| compound | symmetry | system | theory | remark | result |
|---|---|---|---|---|---|
| cubic manganese iridium boride (Mn$_{3}$Ir$_{20}$B$_{6}$) | Fm$\bar{3}$m | - | ML-r2SCAN meta-GGA | - | orientation-averaged linear expansion coefficient α(300 K) 7.9 ppm/K |
| YB$_{2}$(11$\bar{2}$0) contact on RbNdO$_{2}$(0001) | - | - | ML-r2SCAN+rVV10 with HSE06 band edges | this method failed a lab check; 4f levels left out | n-type SBH 4.09 eV |
| monoclinic rhodium vanadium telluride (Rh$_{2}$VTe$_{6}$) | C2/m | (010) face | ML-RPBE | - | RPBE E$_{ad}$(OOH) 3.83 eV |
| orthorhombic Ba$_{2}$GeS$_{3}$F$_{2}$ | Pnma | at 300 K | ML-r2SCAN meta-GGA | - | phonon thermal conductivity of the isotopically pure crystal 2.33 W m-1 K-1 |
| AuPtO2 | R-3m | - | ML-HSE06 hybrid DFT | - | estimated band gap 0.03 eV |
| Mg(0001) on CeO2(111) (fluorite structure) | - | - | ML-r2SCAN+rVV10 | this method failed a lab check | work of separation 1.69 J/m^2 |
| Ga2Fe3Co3As8 | Pca21 | - | ML-r2SCAN, from the Fermi surface | - | average plasma frequency ω$_{p}$ 1.55 eV |
| Ba6SnNb4O18 | R-3m | Nb on Sn's site, in the growth that favours it most | ML-r2SCAN with HSE06 band edges | further charges may be stable | defect formation energy E^f for a mid-gap Fermi level -0.41 eV |